Properties predicted by machine learning for known or invented materials

With ML-r²SCAN, we obtain for Fe₂Nb₂Cs₂AsSe₇ (P1̄) a hole mass of 7.4 m_e.
With ML-r²SCAN+rVV10, we obtain for rhombohedral SrCN₂ (011̄2) on top of half-Heusler DyNiSb (110) (remark: this method failed a lab check) a work of separation of 0.97 J/m².
With ML-r²SCAN+rVV10, we obtain for orthorhombic YGe₃ (010) on top of bcc Cr (110), lattice match 2 (remark: this method failed a lab check) a work of separation of 3.99 J/m².
Calculations on tetragonal FeF₂ (101) on top of hexagonal WSe₂ (0001), lattice match 2 with ML-r²SCAN+rVV10 with HSE06 band edges yield a valence offset (film less substrate) of -0.62 eV.
With ML-r²SCAN+rVV10, we obtain for Zn₅Te₁₂Se₅ (Pm) a bulk modulus of 27.0 GPa.
Calculations on chromium dissolved at low concentration in Ru (P6₃/mmc) with ML-r²SCAN yield a heat of solution from its element of 0.19 eV.
Calculations on a ScZn contact on β-Ga₂O₃ (001) with ML-r²SCAN yield an interface energy of -3.82 J/m².
Calculations on HfIrPt2 (P42/mmc) with ML-r²SCAN (remark: without LO-TO splitting) yield a highest zone-center phonon of 194 cm⁻¹.
With ML-r²SCAN, we obtain for GaSiCN (R3m) (temperature: 300) a mean lattice thermal conductivity with one isotope of each element at 300 K by the Boltzmann equation in r2SCAN of 211 W/(m K).
With ML-r²SCAN+rVV10, we obtain for a-Se-Te-Ge (35 at.% Te and 3 at.% Ge, balance Se) (remark: a learned potential made the glass) a Young's modulus of 15.3 GPa.
Calculations on a (110)-oriented RaKAsS₄ surface (P2₁/m) (from the bulk band edges) with ML-r²SCAN+rVV10 yield an ionization energy of 5.45 eV.
Calculations on CN (Cmmm) with ML-HSE yield an estimated band gap of 3.41 eV.
Calculations on YGe2 (I4/mmm) with ML-r²SCAN yield a mean linear thermal expansion at 300 K of 18.9 ppm/K.
With ML-r²SCAN+rVV10, we obtain for Co (0001)/monolayer TiS₃ a unrelaxed work of separation of 2.47 J/m².
With ML-r²SCAN+rVV10, we obtain for amorphous Sb22Si7Ag5Se66 (remark: a learned potential made the glass) a formation energy of -0.16 eV/atom.
Calculations on a-HfAlSrScON (15.3 at.% Hf, 13.5 at.% Al, 8.6 at.% Sr, 7.7 at.% Sc, 22.5 at.% O and 32.4 at.% N) with ML-r²SCAN with HSE06's shift (remark: a learned potential made the glass; this method failed a lab check) yield an estimated Tauc gap of 3.36 eV.
With ML-r²SCAN, we obtain for DyZr3Ge2 (P63/mmc) (remark: 4f levels left out) an estimated band gap of 0.00 eV.
Calculations on Fm-3m Li2O(111) on P-43n Ag3PO4(100) with ML-r²SCAN+rVV10 (remark: this method failed a lab check) yield a work of separation of 1.05 J/m².
Calculations on amorphous Ta54Ni46 oxide with ML-r²SCAN (remark: a learned potential made the glass) yield a static dielectric constant of 16.6.
With ML-HSE06+SOC, we obtain for the junction between Si₁₋ₓGeₓ (x = 0.28125) and Al₀.₅Ga₀.₅As₀.₂₅Sb₀.₇₅, strained to Si₀.₂₅Ge₀.₇₅ (001) (remark: this method failed a lab check) a hole barrier from the first layer into the second of -0.65 eV.
Calculations on a-SiLaPbON (24.1 at.% Si, 11.6 at.% La, 4.4 at.% Pb, 39.5 at.% O and 20.4 at.% N) with ML-r²SCAN+rVV10 (remark: a learned potential made the glass) yield a density of 4.71 g/cm³.
Calculations on Ru₂BaO₆ (P3̄1m) (for T = 300 K) with ML-r²SCAN yield an isotopically pure lattice thermal conductivity of 6.0 W/(m K).
Calculations on amorphous Ni74Y21Co5 oxide with ML-r²SCAN+rVV10 (remark: a learned potential made the glass) yield a Young's modulus of 104 GPa.
Calculations on ZnAu3Al (R-3m) with ML-r²SCAN yield an estimated band gap of 0.00 eV.